compound, symmetry, case, theory, remark, result
Al₃ZnBi₃Se₁₀, "R3m, rhombohedral", -, "ML-r2SCAN, quasi-harmonic to first order", -, mean linear thermal expansion coefficient at room temperature from r2SCAN 11 ×10⁻⁶ K⁻¹
Li₃La₃CrOsO₁₀, "P2₁/c, monoclinic", -, ML-DFT-r2SCAN, -, bulk modulus K 130 GPa
Ni₈AlB₂, "C2/m, monoclinic", "Al–Ni antisite pair, charge: 0", ML-DFT-r2SCAN, -, close anti-site pair energy 0.7 eV
CuPd(110) on N-ended Ta2N(0001) (ε-Fe2N structure), -, -, ML-r2SCAN+rVV10, this method failed a lab check, work of separation 2.2 J m⁻²
"glassy Si-In-La-O-N (cation ratio Si:In:La = 41:33:26, N/(N+O) = 0.34)", -, -, an ML model of a learned potential, -, density (d) 4.7 g/cm³
LaPO₄(001) (monazite structure)/CuPd(110) interface, -, -, ML-r2SCAN+rVV10, this method failed a lab check, work of separation 0.8 J m⁻²
CaLa2As2Te, P3m1, temperature: 300, ML-DFT-r2SCAN, -, "isotropic average of the lattice thermal conductivity tensor at room temperature without isotopic disorder (phonon Boltzmann equation, r2SCAN meta-GGA) 5 W/m-K"
Zn₄TeP₁₀, "R3m, rhombohedral", -, ML-DFT-r2SCAN, -, formation enthalpy -0.2 eV atom⁻¹
In0.625Ga0.375As0.1875P0.8125/AlAs0.25P0.3125Sb0.4375 on GaAs(001), -, -, ML-HSE06 + spin-orbit coupling, this method failed a lab check, CBO (AlAs₀.₂₅P₀.₃₁₂₅Sb₀.₄₃₇₅ − In₀.₆₂₅Ga₀.₃₇₅As₀.₁₈₇₅P₀.₈₁₂₅) 0.1 eV
K₆W₂O₇, "P1̄, triclinic", -, ML-DFT-HSE06, -, predicted bandgap 1.9 eV
Cu(110)–1L-GeS interface, -, -, ML-r2SCAN+rVV10 with HSE06 band edges, this method failed a lab check, n-type barrier height 0.9 eV
NiSb₂(110)/NiMnSb(111) interface, -, -, ML-r2SCAN+rVV10, this method failed a lab check, work of separation 2.4 J m⁻²
Mg₂Pd₅P, "Pbam, orthorhombic", -, ML-DFT-r2SCAN, -, shear modulus G 43 GPa
BeAlVSiO₆, "Pna2₁, orthorhombic", -, ML-DFT-HSE06, -, predicted bandgap 3.2 eV
V₂CrRuTi, "R3m, rhombohedral", -, "ML-r2SCAN, quasi-harmonic to first order", -, mean linear thermal expansion coefficient at room temperature from r2SCAN 7 ×10⁻⁶ K⁻¹
VAsO₅, "C2/c, monoclinic", -, ML-TASK, -, predicted bandgap 2.4 eV
TiAl(101) on Sn-ended CaSnO3(010) (orthorhombic perovskite structure), -, -, ML-r2SCAN+rVV10 with HSE06 band edges, -, n-type barrier height 0.6 eV
ZnTiO₃, "Ima2, orthorhombic", -, ML-DFT-r2SCAN, -, shear modulus G 61 GPa
Na₇NbP₄, "Pmn2₁, orthorhombic", titanium-for-niobium substitution, ML-r2SCAN with HSE06 band edges, further charges may be stable, (0/−) thermodynamic transition level above the valence band edge 0.5 eV
ScAl₂, "Fd3̄m, cubic", (1 1 1) facet, ML-DFT-r2SCAN, -, E_vac − EF 3.7 eV
CrMn₂CuN, "P1̄, triclinic", -, ML-DFT-r2SCAN, -, shear modulus G 74 GPa
Ti₅S₄, "I4/m, tetragonal", "neutral titanium monovacancy, Ti-rich limit", ML-DFT-r2SCAN, -, defect formation energy 1.1 eV
Zr₃Si(110)/Bi₄Si₃O₁₂(110) interface, -, -, ML-r2SCAN+rVV10, this method failed a lab check, work of separation 3.6 J m⁻²
Li₂TaN₂F, "Pmmn, orthorhombic", -, ML-DFT-r2SCAN, -, formation enthalpy -1.9 eV atom⁻¹
Ba2PdPtBi4, Amm2, -, ML-r2SCAN+rVV10, -, formation enthalpy -0.7 eV atom⁻¹
V2GaFe2O7, Pnnm, -, ML-r2SCAN+U, -, predicted bandgap 0.8 eV
Fe(100) on top of Y₂MoO₆(100), -, -, ML-r2SCAN+rVV10 with HSE06 band edges, this method failed a lab check, n-type barrier height 0.5 eV
La₇Zr₃ScBi₆, "Pmm2, orthorhombic", -, ML-DFT-r2SCAN, -, resistivity ρ at 300 K 105 μΩ-cm
Sr₂ScAg₃Sb₄, "P4̄m2, tetragonal", (1 1 2) facet, ML-DFT-r2SCAN, -, E_vac − EF 3.9 eV
Na₂Zn₄FeNi₆O₁₉, "I222, orthorhombic", -, ML-r2SCAN+U, -, formation enthalpy -1.2 eV atom⁻¹
"glassy Ge–Si–S (35 at.% Ge, 6 at.% Si and 59 at.% S)", -, -, an ML model of a learned potential, -, density (d) 2.9 g/cm³
KCs3Ta4O12, Im-3m, (100) surface, ML-DFT-r2SCAN, -, E_surf 0.7 J m⁻²